Estimated by a model fitted to DFT

Within ML-r2SCAN+rVV10, trigonal Ta₂C(0001) covered by tetragonal PaAs₂(001) is found to have a work of separation per unit area of 3.4 J/m².
cubic CsF(100) covered by cubic VTc(100) was studied in ML-r2SCAN+rVV10 (remark: this method failed a lab check: work of separation), where its work of separation per unit area equals 0.7 J/m².
Mo(110) deposited on MoSi₂(110) was studied in ML-r2SCAN+rVV10 (remark: this method has passed no lab check, and failed one on pairs that react), where its interface separation energy equals 4.7 J/m².
Within ML-r2SCAN+rVV10, hexagonal AuSn(0001) covered by rhombohedral PtTe(0001) is found to have a work of separation per unit area of 1.1 J/m².